Estimated by a model fitted to DFT

4H-SiC, Mg on Si's site next to Mo on Si's site; estimated HSE06 (remark: shallow levels aren't counted); 0/-1 level below the conduction band minimum: 1.65 eV